These calculated values have been blurred a little, so none is exact

Task: estimate the approximate HSE06 result for Si in place of one Hf atom next to an O atom at an interstitial site in Hf0.5Zr0.5O2 in hafnia's polar orthorhombic form, with Hf and Zr in alternate (001) planes.
Answer: association energy for Si_Hf(0) + O_i(0) → Si_Hf–O_i(0) 0.72 eV

Task: estimate the approximate r2SCAN result for interstitially diffusing Co in the +3 charge state in α-Al2O3 (remark: At the highest saddle the closed shell isn't the lowest electronic state; If the spin changes on the way, to 4 unpaired electrons, the barrier in r2SCAN in the smaller cell could be as low as 4.15 eV; If the spin changes on the way, to 2 unpaired electrons, the barrier in r2SCAN could be as low as 3.87 eV; If the spin changes on the way, to 2 unpaired electrons, the barrier in HSE06 could be as low as 3.60 eV).
Answer: rate-limiting migration barrier (along [0 0 1]) 4.11 eV

Q: What does approximate HSE06 give for a Hf_Zr substitution paired with substitutional Sc on the Zr sublattice in monoclinic ZrO2?
A: The binding energy, neutral complex from neutral partners is 0.31 eV.

Q: What does approximate r2SCAN give for Ni on interstitial sites [+2] in monoclinic HfO2 (remark: At the highest saddle the closed shell isn't the lowest electronic state; If the spin changes on the way, to 2 unpaired electrons, the barrier in r2SCAN could be as low as 3.27 eV; If the spin changes on the way, to 2 unpaired electrons, the barrier in HSE06 could be as low as 3.10 eV)?
A: The rate-limiting migration barrier (within the (1 0 0) plane) is 3.95 eV.